Predictions of a model fitted to DFT for materials that may not exist (not simulated directly).

an ML model of a learned potential gives a-La-Al-Si-O (cation ratio La:Al:Si = 43:31:26) a density of 4.44 g/cm^3.
an ML model of a learned potential predicts that a-Si25.8Mg10.7Ti3.2O43.4N16.9 has a density of 2.72 g/cm^3.
an ML model of a learned potential predicts that amorphous germanium-arsenic-selenium (22 at.% Ge, 13 at.% As and 65 at.% Se) has a density of 4.01 g/cm^3.
an ML model of a learned potential gives amorphous Si55Al45 oxynitride with 10% N a density of 2.56 g/cm^3.
an ML model of a learned potential gives amorphous gallium-tellurium (56 at.% Ga and 44 at.% Te) a density of 5.04 g/cm^3.
an ML model of a learned potential predicts that a-Mg25.3Si16.9Ti2.2O39.4N16.1 has a density of 2.88 g/cm^3.
an ML model of a learned potential predicts that a-Si30.6La2.9Ta3.3O41.7N21.5 has a density of 3.48 g/cm^3.
an ML model of a learned potential predicts that amorphous lanthanum-germanium-arsenic-selenium (25 at.% La, 18 at.% Ge, 15 at.% As and 42 at.% Se) has a density of 5.25 g/cm^3.
an ML model of a learned potential predicts that a-Mg-La-Al-Si-O (cation ratio Mg:La:Al:Si = 34:27:22:17) has a density of 4.06 g/cm^3.
an ML model of a learned potential gives amorphous germanium-tellurium-selenium (19 at.% Ge, 12 at.% Te and 69 at.% Se) a density of 4.22 g/cm^3.
an ML model of a learned potential predicts that a-Sr34.6Si9.9Ta2.8O34.7N17.9 has a density of 4.38 g/cm^3.
an ML model of a learned potential predicts that amorphous Hf31Al25La24As20 oxide has a density of 5.21 g/cm^3.
an ML model of a learned potential predicts that amorphous As30Ta12Se35Te23 has a density of 4.96 g/cm^3.
an ML model of a learned potential gives a-Si-Mg-Ta-O (cation ratio Si:Mg:Ta = 71:17:12) a density of 2.98 g/cm^3.
an ML model of a learned potential gives amorphous Si57Al43 oxynitride with 32% N a density of 2.75 g/cm^3.
an ML model of a learned potential predicts that a-Y-Si-Al-O (cation ratio Y:Si:Al = 42:40:18) has a density of 3.71 g/cm^3.
an ML model of a learned potential predicts that a-Al-Ta-La-O (cation ratio Al:Ta:La = 41:31:28) has a density of 5.88 g/cm^3.
an ML model of a learned potential gives amorphous Sb72Sr28 oxide a density of 4.48 g/cm^3.
an ML model of a learned potential predicts that a-Si-Al-Ta-O (cation ratio Si:Al:Ta = 51:35:14) has a density of 3.10 g/cm^3.
an ML model of a learned potential gives a-Ge24.3Y12O58N5.7 a density of 4.28 g/cm^3.
an ML model of a learned potential gives a-Ga-Sc-Sr-O (cation ratio Ga:Sc:Sr = 53:39:8) a density of 4.16 g/cm^3.
an ML model of a learned potential gives amorphous germanium-silicon-selenium (14 at.% Ge, 77 at.% Si and 9 at.% Se) a density of 3.84 g/cm^3.
an ML model of a learned potential predicts that amorphous Si95Ti5 oxynitride with 9% N has a density of 2.30 g/cm^3.
an ML model of a learned potential predicts that amorphous silicon-selenium (24 at.% Si and 76 at.% Se) has a density of 3.32 g/cm^3.
an ML model of a learned potential gives amorphous silicon-antimony (82 at.% Si and 18 at.% Sb) a density of 4.10 g/cm^3.
an ML model of a learned potential gives amorphous germanium-arsenic-antimony-tellurium (9 at.% Ge, 20 at.% As, 11 at.% Sb and 60 at.% Te) a density of 5.54 g/cm^3.
an ML model of a learned potential predicts that amorphous As24Si23Ga7S46 has a density of 2.58 g/cm^3.
an ML model of a learned potential gives a-Si27.6Mg11.8O47.9N12.7 a density of 2.61 g/cm^3.
an ML model of a learned potential gives amorphous Ge11Si12As7Se70 a density of 3.63 g/cm^3.
an ML model of a learned potential gives amorphous As16Si11Te73 a density of 5.18 g/cm^3.
an ML model of a learned potential predicts that amorphous Ge85Pt15 oxynitride with 35% N has a density of 4.16 g/cm^3.
an ML model of a learned potential predicts that a-Si30Y4.2Ti3.8O38.5N23.6 has a density of 3.02 g/cm^3.